formula	space group	case	theory	remark	result
Hf7Zr7Cu5Sb9As7	P-6m2	-	ML-r2SCAN+rVV10	-	predicted band gap 0.00 eV
Bi2Ti3O9	C2/c	neutral O vacancy, O-rich	ML-r2SCAN meta-GGA	-	defect formation enthalpy ΔH$_f$ 3.94 eV
Li2GaPd2IrO8	P212121	-	ML-r2SCAN+U	-	modulus of rigidity 60 GPa
Rb$_2$S$_5$Th$_2$	Cmce	O at the Rb position (O$_{Rb}$)	ML-r2SCAN with HSE06 band edges	further charges may be stable	transition level ε(+/0) measured from the VBM 0.69 eV